These calculated values have been blurred a little, so none is exact

{"formula": "zincblende GaAs", "sg": "F-43m", "case": "interstitial Sn diffusion, q = +2", "xc": "approximate HSE06", "migration barrier (in all three dimensions) [eV]": 1.15}
{"formula": "diamond cubic Si", "case": "H–Ge complex (H_i–Ge_Si)", "xc": "approximate HSE06", "binding energy (positive if they attract) (Ge_Si(0) + H_i(-1) → Ge_Si–H_i(-1)) [eV]": 0.09}
{"formula": "cubic Sc2O3", "case": "vacancy–Mg complex (v_Sc–Mg_Sc)", "xc": "approximate HSE06", "remark": "Mg_Sc–v_Sc(+2) can rearrange into a lower defect; the host may rearrange around Mg_Sc–v_Sc(+2); Mg_Sc–v_Sc(+1) can rearrange into a lower defect; the host may rearrange around Mg_Sc–v_Sc(+1)", "transition level above valence band (+2/+1) [eV]": 0.39}
{"formula": "beta-Ga2O3", "sg": "C2/m", "case": "Fe on Ga's site next to Zr on Ga's site", "xc": "approximate HSE06", "binding energy (positive if they attract) (Fermi level at mid-gap) [eV]": 0.13}
{"formula": "monoclinic ZrO2", "case": "Ta–Cl complex (Ta_Zr–Cl_O)", "xc": "approximate HSE06", "binding energy (positive if they attract) (Cl_O(+1) + Ta_Zr(0) → Cl_O–Ta_Zr(+1)) [eV]": 0.29}
{"formula": "2H-WS2", "case": "O–N complex (O_S–N_S)", "xc": "approximate HSE06", "binding energy (positive if they attract) (N_S(-1) + O_S(0) → N_S–O_S(-1)) [eV]": 0.05}
{"formula": "zinc-blende InP", "sg": "F-43m", "case": "O on P's site next to interstitial H", "xc": "approximate HSE06", "remark": "O_P–H_i(0) has rearranged away from the named sites", "binding energy (positive if they attract) (Fermi level at the conduction band's bottom) [eV]": 1.72}
{"formula": "4H-SiC", "case": "As–Al complex (As_Si–Al_Si)", "xc": "approximate HSE06", "binding energy (positive if they attract) (Al_Si(-1) + As_Si(+1) → Al_Si–As_Si(0)) [eV]": 0.37}
{"formula": "TiO2", "sg": "P42/mnm", "case": "In migration by the vacancy mechanism, rutile, on Ti's site, paired with a vacancy of Ti, charge -5", "xc": "approximate HSE06", "remark": "The guest and the vacancy have formal charges of one sign, so they may repel, and be kept together only by the definition", "migration barrier (in all three dimensions) [eV]": 1.95}
{"formula": "MgO", "sg": "Fm-3m", "case": "He migration by the interstitial mechanism, rock-salt, charge 0", "xc": "approximate r2SCAN", "migration barrier (in all three dimensions) [eV]": 0.85}
{"formula": "zinc-blende SiGe", "sg": "F-43m", "case": "As on Si's site next to P on Ge's site, an ordered alloy", "xc": "approximate HSE06", "remark": "As_Si–P_Ge can rearrange into a lower defect", "binding energy (positive if they attract) (between neutral defects) [eV]": 0.36}
{"formula": "alpha-Al2O3", "case": "Ca–Ca complex (Ca_Al–Ca_Al)", "xc": "approximate HSE06", "remark": "the host may rearrange around Ca_Al–Ca_Al(+1)", "binding energy (positive if they attract) (Ca_Al(0) + Ca_Al(+1) → Ca_Al–Ca_Al(+1)) [eV]": 0.71}
{"formula": "polar orthorhombic HfO2", "sg": "Pca21", "case": "diffusion of Hf-site Nb via Hf vacancies, q = -3", "xc": "approximate r2SCAN", "remark": "The r2SCAN search in the smaller supercell gave a path whose top lies 0.3 eV above this path's highest saddle in that same cell", "migration barrier (along [0 0 1]) [eV]": 2.79}
{"formula": "bcc W", "sg": "Im-3m", "case": "diffusion of W-site Ge via W vacancies", "xc": "approximate r2SCAN", "migration barrier (in all three dimensions) [eV]": 2.84}
{"formula": "C", "sg": "Fd-3m", "case": "Sn on C's site next to interstitial C", "xc": "approximate HSE06", "remark": "Sn_C–C_i(+1) may not be converged", "binding energy (positive if they attract) (Sn_C(0) + C_i(+1) → Sn_C–C_i(+1)) [eV]": 2.32}
{"formula": "diamond-cubic Ge", "case": "vacancy–Si complex (v_Ge–Si_Ge)", "xc": "approximate HSE06", "binding energy (positive if they attract) (Si_Ge(0) + v_Ge(-3) → Si_Ge–v_Ge(-3)) [eV]": 0.19}
{"formula": "c-In2O3", "case": "H–vacancy complex (H_i–v_In)", "xc": "approximate HSE06", "remark": "the host may rearrange around v_In–H_i(+2); the host may rearrange around v_In(+1)", "binding energy (positive if they attract) (v_In(+1) + H_i(+1) → v_In–H_i(+2)) [eV]": 1.09}
{"formula": "sinoite (Si2N2O)", "case": "H–vacancy complex (H_i–v_O)", "xc": "approximate HSE06", "remark": "the atom fills the vacancy", "binding energy (positive if they attract) (v_O(0) + H_i(+1) → v_O–H_i(+1)) [eV]": 0.6}
{"formula": "cubic Y2O3", "sg": "Ia-3", "case": "Zr–Ca complex (Zr_Y–Ca_Y)", "xc": "approximate HSE06", "transition level above valence band (0/-1) [eV]": 5.85}
{"formula": "α-quartz SiO2", "sg": "P3221", "case": "F on O's site next to a vacancy of O", "xc": "approximate HSE06", "remark": "the host may rearrange around F_O(0)", "binding energy (positive if they attract) (F_O(0) + v_O(0) → F_O–v_O(0)) [eV]": 0.63}
{"formula": "rhombohedral AlLaO3", "case": "La vacancy defect (v_La)", "xc": "approximate HSE06", "transition level above valence band (+2/+1) [eV]": 0.13}
{"formula": "alpha-GaN", "case": "S–Fe complex (S_N–Fe_Ga)", "xc": "approximate HSE06", "transition level below conduction band (+1/0) [eV]": 1.24}
{"formula": "β-Si3N4", "sg": "P63/m", "case": "P on Si's site next to P on Si's site", "xc": "approximate HSE06", "binding energy (positive if they attract) (between neutral defects) [eV]": 3.17}
{"formula": "ZnGaInO4", "sg": "P2/m", "case": "vacancy–Zn complex (v_O–Zn_Ga), atomically ordered alloy", "xc": "approximate HSE06", "binding energy (positive if they attract) (between neutral defects) [eV]": 2.22}
{"formula": "ZnTe", "sg": "F-43m", "case": "Cl on Te's site next to a vacancy of Zn", "xc": "approximate HSE06", "binding energy (positive if they attract) (Cl_Te(+1) + v_Zn(-2) → Cl_Te–v_Zn(-1)) [eV]": 1.39}
{"formula": "B3 AlAs", "case": "Si–O complex (Si_Al–O_As)", "xc": "approximate HSE06", "binding energy (positive if they attract) (O_As(0) + Si_Al(+1) → O_As–Si_Al(+1)) [eV]": 0.36}
{"formula": "hexagonal La2O3", "sg": "P-3m1", "case": "interstitial Sn diffusion, q = 0", "xc": "approximate HSE06", "migration barrier (within the (0 0 1) plane) [eV]": 0.57}
{"formula": "hafnon (HfSiO4)", "case": "vacancy–F complex (v_O–F_O)", "xc": "approximate HSE06", "remark": "the host may rearrange around F_O(-1); some electrons of v_O(-3) may be the host's own", "binding energy (positive if they attract) (Fermi level at the conduction band's bottom) [eV]": -0.6}
{"formula": "zircon (ZrSiO4)", "case": "Y–F complex (Y_Zr–F_O)", "xc": "approximate HSE06", "remark": "the host may rearrange around F_O–Y_Zr(-2); the host may rearrange around F_O(-1)", "binding energy (positive if they attract) (F_O(-1) + Y_Zr(-1) → F_O–Y_Zr(-2)) [eV]": 0.41}
{"formula": "ordered Hf0.5Zr0.5O2", "sg": "Pc", "case": "Mg–La complex (Mg_Hf–La_Hf), atomically ordered alloy", "xc": "approximate HSE06", "remark": "the host may rearrange around Mg_Hf(+1); a lower state of Mg_Hf(+1) may be missing", "binding energy (positive if they attract) (La_Hf(-1) + Mg_Hf(+1) → La_Hf–Mg_Hf(0)) [eV]": 1.22}
{"formula": "2H-MoS2", "sg": "P63/mmc", "case": "N on S's site next to a vacancy of Mo", "xc": "approximate HSE06", "remark": "N_S–v_Mo(-1) can rearrange into a lower defect; the host may rearrange around N_S–v_Mo(-2); N_S–v_Mo can rearrange into a lower defect", "transition level below conduction band (-1/-2) [eV]": 0.4}
{"formula": "zincblende BAs", "sg": "F-43m", "case": "diffusion of B-site Mg via B vacancies, q = -4", "xc": "approximate HSE06", "remark": "The guest and the vacancy have formal charges of one sign, so they may repel, and be kept together only by the definition; The r2SCAN search in 216 sites also met a path whose top is at only about 3.3 eV; The program warned of excitonic_instability at the lowest form or on the highest hop, so an electronic state may not be the lowest; At the highest saddle the closed shell isn't the lowest electronic state; In r2SCAN a state with 2 unpaired electrons is lower at the lowest form or the saddle, and no path was calculated in it", "migration barrier (in all three dimensions) [eV]": 4.62}